Machine-learning estimates, not calculations

Crystal & Method & Remark & Result \\
\hline
pyrite-type PdAs$_{2}$(100)/cubic TaN(100) junction & ML-r2SCAN+rVV10 & - & interface separation energy 2 J/m² \\
hexagonal Ti$_{2}$AlC(0001)/cubic AuZn(111) junction & ML-r2SCAN+rVV10 & - & interface separation energy 3.6 J/m² \\
hexagonal Zr(0001)/cubic DyH$_{2}$(111) junction & ML-r2SCAN+rVV10 & - & interface separation energy 2.2 J/m² \\
Imm2 Cu2GeTe3(010) on P63/mmc SrAgP(10-10) & ML-r2SCAN+rVV10 & this method failed a lab check: work of separation & interface separation energy 0.6 J/m² \\
Pnma Co2Si(001) on I4/mmm In(001) & ML-r2SCAN+rVV10 & - & interface separation energy 2.2 J/m² \\
Pm-3m PdCu3(110) on Pm-3m TiIr3(110) & ML-r2SCAN+rVV10 & - & interface separation energy 5.1 J/m² \\
Fm-3m GdSb(100) on Fd-3m LiGa(110) & ML-r2SCAN+rVV10 & - & interface separation energy 1.3 J/m² \\
cubic DyH$_{2}$(110)/cubic K$_{2}$O(110) junction & ML-r2SCAN+rVV10 & this method failed a lab check: work of separation & interface separation energy 1 J/m² \\
Pmmn Ag3Sn(001) on R-3m RbErO2(0001) & ML-r2SCAN+rVV10 & this method failed a lab check: work of separation & interface separation energy 0.4 J/m² \\
MoSi2-type TaNi$_{2}$(001)/hexagonal NiSb(10$\bar{1}$1) junction & ML-r2SCAN+rVV10 & - & interface separation energy 3.5 J/m² \\
Y(0001) on a TiAl-terminated antiperovskite-type Ti$_{3}$AlN(111) substrate & ML-r2SCAN+rVV10 & this method has passed no lab check, and failed one on pairs that react & work of interfacial separation per unit area 2.9 J/m² \\
I4/m Ti5Se4(110) on P42/mmc PtS(101) & ML-r2SCAN+rVV10 & this method failed a lab check: work of separation & interface separation energy 1.5 J/m² \\
P4/mmm CuAu(001) on P6/mmm BaAg5(11-21) & ML-r2SCAN+rVV10 & - & interface separation energy 2.4 J/m² \\
Al(001) on a Si-terminated A15-type Mo$_{3}$Si(110) substrate & ML-r2SCAN+rVV10 & this method has passed no lab check, and failed one on pairs that react & work of interfacial separation per unit area 2.5 J/m² \\
cubic ScS(100)/cubic BaZrO$_{3}$(100) junction & ML-r2SCAN+rVV10 & this method failed a lab check: work of separation & interface separation energy 0.9 J/m² \\
CsCl-type YbIn(110)/tetragonal WSi$_{2}$(101) junction & ML-r2SCAN+rVV10 & - & interface separation energy 2.4 J/m² \\
cubic TiN(100)/orthorhombic Ru$_{4}$Si$_{3}$(001) junction & ML-r2SCAN+rVV10 & - & interface separation energy 2.3 J/m² \\
tetragonal CoPt(001)/tetragonal BaWO$_{4}$(001) junction & ML-r2SCAN+rVV10 & this method failed a lab check: work of separation & interface separation energy 1 J/m² \\
orthorhombic ScSi(010)/hexagonal WC(11$\bar{2}$0) junction & ML-r2SCAN+rVV10 & - & interface separation energy 3 J/m² \\
bcc V(110)/cubic Cu$_{3}$VS$_{4}$(110) junction & ML-r2SCAN+rVV10 & this method failed a lab check: work of separation & interface separation energy 3.3 J/m² \\
tetragonal ZrS(001)/orthorhombic PdGe(101) junction & ML-r2SCAN+rVV10 & - & interface separation energy 0.9 J/m² \\
Pm-3m CoAl(110) on Fm-3m Au(111) & ML-r2SCAN+rVV10 & - & interface separation energy 3.1 J/m² \\
trigonal BaMg$_{2}$Sb$_{2}$(0001)/rhombohedral RbErS$_{2}$(0001) junction & ML-r2SCAN+rVV10 & - & interface separation energy 0.2 J/m² \\
rock-salt PaN(100)/cubic NbC(100) junction & ML-r2SCAN+rVV10 & - & interface separation energy 2.2 J/m² \\